Estimates, from a fitted model

Columns: ML-estimated energy gap [eV]; ML-estimated T_m [kelvins]; ML-estimated highest phonon frequency [cm⁻¹]
La2MgS4: 2.9, 1736, 360
GdS2: 1.9, 1835, 380
In0.8Ga0.2As0.9P0.1: 0.66, 1164, 310
CdBiS0.5O1.5Br: 2.3, 1063, 530
Cr4H3S5Cl5: 1.8, 852, 1500
Ba0.1Hg0.9S: 1.5, 1005, 320
CsNbSn2O7: 3.8, 1709, 910
Nd2Ce6B2O15: 3.0, 2223, 1000
Lu0.77Dy0.23VO4: 3.7, 2001, 910
Cd0.76Mg0.24Se: 2.3, 1433, 280
Rb3Ag9(AsS4)4: 2.2, 857, 410
Ca3ZnO4: 5.1, 2250, 490
Cs2Pt(ClO3)6: 3.3, 479, 1100
Mo0.03C0.97: 2.9, 2179, 1400
MgSnP2: 1.9, 1190, 370
Bi0.95Dy0.05PS4: 1.8, 937, 560